crystal, space group, system, functional, remark, result
SnZn, Pm-3m, -, ML-r2SCAN meta-GGA, -, total solar absorptance of an opaque surface 11 %
monoclinic Na(O2)Pd, P21, -, ML-r²SCAN+rVV10, -, cohesive energy E_c 3.8 eV per atom
hexagonal Ti4CrAlO2, P-6m2, -, ML-r2SCAN meta-GGA, -, reflectance at 550 nm 56 %
trigonal LaRhCuAl5, P312, -, ML-r2SCAN meta-GGA, -, unscreened free-electron (Drude) plasma energy 4.6 eV
triclinic CaSc2Si2O7F2, P-1, -, ML-r2SCAN meta-GGA, -, energy spacing of the two uppermost valence bands 0.03 eV
hexagonal TiCo3, P63/mmc, -, ML-r2SCAN meta-GGA, -, ε_2^inter(0.5 eV) 53
MgCuP2O7, P-1, -, ML-r2SCAN meta-GGA, -, phonon free energy at 50 K 93 meV per atom
Ni4IrGa5, P4/mmm, -, ML-r2SCAN meta-GGA, -, ε_2^inter(0.75 eV) 25
monoclinic V6O5, C2/m, -, ML-r2SCAN meta-GGA, "probably metallic, and in good metals electrons carry most of the heat", minimum lattice thermal conductivity 1.9 W m-1 K-1
tetragonal RbMg4As3, P4/mmm, -, ML-r²SCAN+rVV10, -, average phonon wavenumber 176 cm-1
tetragonal LaCu8Ga4, I4/mmm, -, ML-r2SCAN meta-GGA, -, lowest bulk plasmon energy 14 eV
orthorhombic K2CoAs, Cmcm, at a temperature of 300 K, ML-r²SCAN+rVV10, -, lattice thermal conductivity κ_l in the c direction 1.8 W m-1 K-1